| Compound | Space group | Theory | T_vis of a 10 nm film [%] |
|---|---|---|---|
| ScMg2Au | Cmcm | ML-r2SCAN meta-GGA | 30.6 |